Estimated by a model fitted to DFT

{"formula": "Cmcm SrSn(001) on Fddd TiSi2(001)", "xc": "surrogate r2SCAN+rVV10", "ideal work of separation [J m-2]": 1.36}
{"formula": "Fe(111) [Im3̄m] deposited on Lu(0001) [P6₃/mmc]", "xc": "surrogate r2SCAN+rVV10", "ideal work of separation [J m-2]": 4.03}
{"formula": "NbP(103) [I4₁md] deposited on Ca₃SnO(110) [Pm3̄m]", "xc": "surrogate r2SCAN+rVV10", "remark": "this method failed a lab check: work of separation", "ideal work of separation [J m-2]": 1.27}
{"formula": "MoO₂(100) [P4₂/mnm] deposited on ZrGe(001) [Pnma]", "xc": "surrogate r2SCAN+rVV10", "ideal work of separation [J m-2]": 1.4}
{"formula": "CaSe(100) [Fm3̄m] deposited on TlBiS₂(101̄4) [R3̄m]", "xc": "surrogate r2SCAN+rVV10", "ideal work of separation [J m-2]": 0.96}
{"formula": "Ni₃P(110) [I4̄] deposited on CaMg₂As₂(0001) [P3̄m1]", "xc": "surrogate r2SCAN+rVV10", "remark": "this method failed a lab check: work of separation", "ideal work of separation [J m-2]": 1.33}
{"formula": "Ag(100) [Fm3̄m] deposited on In(101) [I4/mmm]", "xc": "surrogate r2SCAN+rVV10", "ideal work of separation [J m-2]": 1.68}
{"formula": "CaS(100) [Fm3̄m] deposited on InOF(101) [Fddd]", "xc": "surrogate r2SCAN+rVV10", "ideal work of separation [J m-2]": 0.83}
{"formula": "CoSi₂(110) [Fm3̄m] deposited on Pb(110) [Fm3̄m]", "xc": "surrogate r2SCAN+rVV10", "ideal work of separation [J m-2]": 1.67}
{"formula": "PdGa(110) [P2₁3] deposited on Co₂FeSi(110) [Fm3̄m]", "xc": "surrogate r2SCAN+rVV10", "ideal work of separation [J m-2]": 3.12}
{"formula": "P4/nmm SnO(001) on I-4 Cu2ZnSnS4(100)", "xc": "surrogate r2SCAN+rVV10", "ideal work of separation [J m-2]": 0.57}
{"formula": "RbBr(110) [Fm3̄m] deposited on Sc₂O₃(110) [Ia3̄]", "xc": "surrogate r2SCAN+rVV10", "ideal work of separation [J m-2]": 0.54}
{"formula": "CuPd(110)–LaPO₄(001) (monazite structure) interface", "xc": "surrogate r2SCAN+rVV10", "remark": "this method failed a lab check: a work of adhesion's change between two substrates", "ideal work of separation [J m-2]": 0.89}
{"formula": "CuS(0001) [P6₃/mmc] deposited on BP(100) [F4̄3m]", "xc": "surrogate r2SCAN+rVV10", "remark": "this method failed a lab check: work of separation", "ideal work of separation [J m-2]": 2.21}
{"formula": "Cu(110) [Fm3̄m] deposited on HfTe₂(0001) [P3̄m1]", "xc": "surrogate r2SCAN+rVV10", "ideal work of separation [J m-2]": 1.17}
{"formula": "Ru(0001) [P6₃/mmc] deposited on K₃Bi(0001) [P6₃/mmc]", "xc": "surrogate r2SCAN+rVV10", "remark": "this method failed a lab check: work of separation", "ideal work of separation [J m-2]": 1.21}
{"formula": "Be(0001) [P6₃/mmc] deposited on AuSn₄(001) [Ccce]", "xc": "surrogate r2SCAN+rVV10", "ideal work of separation [J m-2]": 1.36}
{"formula": "Sr₃SnO(100) [Pm3̄m] deposited on RuAl(100) [Pm3̄m]", "xc": "surrogate r2SCAN+rVV10", "ideal work of separation [J m-2]": 2.86}
{"formula": "Dy(101̄0) [P6₃/mmc] deposited on LiGa(110) [Fd3̄m]", "xc": "surrogate r2SCAN+rVV10", "ideal work of separation [J m-2]": 1.76}
{"formula": "SrRuO₃(010) [Pnma] deposited on Zr₅Ge₃(101̄0) [P6₃/mcm]", "xc": "surrogate r2SCAN+rVV10", "ideal work of separation [J m-2]": 4.83}
{"formula": "Hf₅Te₄(110) [I4/m] deposited on Fe₃Al(100) [Fm3̄m]", "xc": "surrogate r2SCAN+rVV10", "ideal work of separation [J m-2]": 2}
{"formula": "ZnGa₂S₄(100) [I4̄] deposited on SnO(001) [P4/nmm]", "xc": "surrogate r2SCAN+rVV10", "ideal work of separation [J m-2]": 0.29}
{"formula": "Pd(111) [Fm3̄m] deposited on Sr₂GeSe₄(100) [Ama2]", "xc": "surrogate r2SCAN+rVV10", "remark": "this method failed a lab check: work of separation", "ideal work of separation [J m-2]": 1.17}
{"formula": "V₃Sb(111) [Pm3̄n] deposited on Fe(111) [Im3̄m]", "xc": "surrogate r2SCAN+rVV10", "ideal work of separation [J m-2]": 5.41}